# Output of a DFT surrogate for known or invented materials

C3H19NAu2O12P2 (P-1)
functional: ML-r2SCAN+rVV10
estimated bandgap: 3.16 eV

Mn3Pt7Sc5 (R-3m)
functional: ML-r2SCAN
estimated bandgap: 0.00 eV